- Cu16Fe7ScSn8Se32 (space group I-42m): ML-HSE predicted band gap 0.2 eV